Neural-network predictions for materials that may not exist (not simulated directly):

1. Ba2RhH6 (space group I4/mmm): ML-DFT-r2SCAN elastic constant C12 30 GPa
2. V3Si2Ni3W4O18 (space group P-1): ML-r2SCAN+U elastic constant C12 140 GPa